# Surrogate-model predictions for materials that may not exist (not first-principles results)

With an ML model of the study of adsorption in HSE06 (starting from r2SCAN's structures), we obtain for the (0001) Ga3Si2N2 surface (space group P-6m2, hexagonal) a hydrogen adsorption energy calculated with the HSE06 hybrid functional of -0.23 eV.